Machine-learning estimates for known or invented materials (not first-principles results)

Compound & Space group & System & Method & Remark & Result \\
\hline
ZnGeAsP & I212121 & P–Ge antisite pair, charge: 0 & ML-r2SCAN+rVV10 & - & formation energy of a close antisite pair 1.01 eV \\
Ba2ScPuO6 & Fm-3m & - & ML-r2SCAN+U & - & B_0 137 GPa \\
MnNi3 & Pm-3m & - & ML-r2SCAN & - & α_V/3 at room temperature 11.2 10⁻⁶/K \\
Sr2Cu2SeSF2 & P4mm & - & ML-r2SCAN & - & low-frequency dielectric constant 12.6 \\
MoSi2(001)/cubic CuI(111)A contact & - & - & ML-r2SCAN+rVV10 with HSE06 band edges & this method failed a lab check & n-type Schottky barrier 1.76 eV \\
HfGa8C7 & R-3m & - & ML-r2SCAN & - & estimated band-gap energy 0.00 eV \\
amorphous Sr25Hf16.7O58.3 & - & - & ML-r2SCAN+rVV10 & a learned potential made the glass & energy of formation -3.43 eV per atom \\
BaIn2Sb4 & Pnma & - & ML-r2SCAN & - & estimated band-gap energy 0.19 eV \\
Ta7AlFe3N11 & Ima2 & neutral N vacancy, N-rich & ML-r2SCAN & - & E_form 1.37 eV \\
I4/mcm BaTe2(101) on Pnma Fe3C(110) & - & - & ML-r2SCAN+rVV10 & this method failed a lab check & work of interfacial separation 1.80 J m-2 \\
SrCaGeS4 & P21/m & - & ML-r2SCAN+rVV10 & without LO-TO splitting & highest phonon wavenumber at q = 0 (without LO–TO splitting) 432 cm⁻¹ \\
RbNaSe & P213 & - & ML-r2SCAN & - & G-modulus 10.2 GPa \\